Output of a DFT surrogate for possibly hypothetical materials

[ML-DFT-r2SCAN] Zn5Al2 (P4/mbm, no. 127): shear modulus μ = 21.8 GPa
[ML-r2SCAN+rVV10 with HSE06 band edges] Tl(0001) on Ta2O5(100) (B-type pentoxide structure): electron barrier height = 0.36 eV